Surrogate-model predictions

We ran ML-predicted r2SCAN+rVV10 on TmIn3(100) covered by body-centered cubic W(100) and found that its work of separation is 4.1 J/m².

When CoPt(101) covered by rock-salt NbN(100) is calculated with ML-predicted r2SCAN+rVV10, the work of separation is 2.76 J/m².

When RhF3(01-12) covered by Mo2C(010) is calculated with ML-predicted r2SCAN+rVV10 (remark: this method failed a lab check: work of separation), the work of separation is 3.03 J/m².

When I41/a SrZnF4(001) on F-43m SiGe(110) is calculated with ML-predicted r2SCAN+rVV10, the work of separation is 0.57 J/m².

When ZrB2(10-11) covered by Zr(0001) is calculated with ML-predicted r2SCAN+rVV10, the work of separation is 4.27 J/m².

We ran ML-predicted r2SCAN+rVV10 on a film of Ti(0001) on Zr-terminated ZrB2(0001) (remark: this method has passed no lab check, and failed one on pairs that react) and found that its work of separation is 4.26 J/m².

We ran ML-predicted r2SCAN+rVV10 on PbSb2O6(10-11) covered by NbIr(101) (remark: this method failed a lab check: work of separation) and found that its work of separation is 2.83 J/m².

When Pmmn Cu3Al(100) on P63/mmc ZrNi3(0001) is calculated with ML-predicted r2SCAN+rVV10, the work of separation is 4.05 J/m².

When ThCu2P2(10-11) covered by Mo2C(101) is calculated with ML-predicted r2SCAN+rVV10 (remark: this method failed a lab check: work of separation), the work of separation is 3.02 J/m².

We ran ML-predicted r2SCAN+rVV10 on Ca4Bi2O(001) covered by Cu2ZnSnS4(001) and found that its work of separation is 0.97 J/m².

When Sc2Te3(001) covered by SrF2(110) is calculated with ML-predicted r2SCAN+rVV10, the work of separation is 0.68 J/m².

We ran ML-predicted r2SCAN+rVV10 on FeAs2(010) covered by Si3Ge(110) [diamond structure (100)] and found that its work of separation is 2.2 J/m².

When a film of Ru(0001) on Ti5Si3(10−10) is calculated with ML-predicted r2SCAN+rVV10 (remark: this method has passed no lab check, and failed one on pairs that react), the work of separation is 5.51 J/m².

When SrCaGe(100) covered by ThSiO4(110) is calculated with ML-predicted r2SCAN+rVV10, the work of separation is 0.83 J/m².

When Pm-3m ScAl3(110) on P3121 IrGe4(10-11) is calculated with ML-predicted r2SCAN+rVV10, the work of separation is 2.12 J/m².

We ran ML-predicted r2SCAN+rVV10 on PtGe2(110) covered by YMg(100) and found that its work of separation is 3.32 J/m².

When Pm-3m ThRh3(100) on Fm-3m Ag(110) is calculated with ML-predicted r2SCAN+rVV10, the work of separation is 2.52 J/m².

We ran ML-predicted r2SCAN+rVV10 on AgCl(100) covered by BaTe(100) and found that its work of separation is 0.68 J/m².

We ran ML-predicted r2SCAN+rVV10 on KN3(100) covered by MoP(10-11) (remark: this method failed a lab check: work of separation) and found that its work of separation is 0.98 J/m².

When P-3m1 CaMg2Sb2(0001) on Pnnm InS(100) is calculated with ML-predicted r2SCAN+rVV10, the work of separation is 0.46 J/m².

We ran ML-predicted r2SCAN+rVV10 on ZrSiO4(110) covered by Mg2SiO4(100) and found that its work of separation is 0.82 J/m².

We ran ML-predicted r2SCAN+rVV10 on Sc5Si3(0001) covered by MoSi2(001) and found that its work of separation is 3.23 J/m².

We ran ML-predicted r2SCAN+rVV10 on LaSn3(110) covered by ScPt3(100) and found that its work of separation is 2.95 J/m².

When SrHg(100) covered by YGe3(010) is calculated with ML-predicted r2SCAN+rVV10, the work of separation is 2.32 J/m².